HgCd2S3 in #44, vacancy on the Hg sublattice, under the most favorable growth conditions for the defect
functional: ML-r2SCAN+rVV10 with HSE06 band edges
remark: further charges may be stable
defect formation energy at mid-gap: 2.12 eV

LiAgC2 in #187, vacancy on the Ag sublattice, under the most favorable growth conditions for the defect
functional: ML-r2SCAN with HSE06 band edges
remark: further charges may be stable
defect formation energy at mid-gap: 1.63 eV

ordered BaSe0.5S0.5 in #166, Tm substituting for Ba, under the most favorable growth conditions for the defect
functional: ML-r2SCAN+rVV10 with HSE06 band edges
remark: further charges may be stable
defect formation energy at mid-gap: -0.51 eV

CrThS3 in #217, Cr interstitial, under the most favorable growth conditions for the defect
functional: ML-r2SCAN+rVV10 with HSE06 band edges
remark: further charges may be stable
defect formation energy at mid-gap: 1.73 eV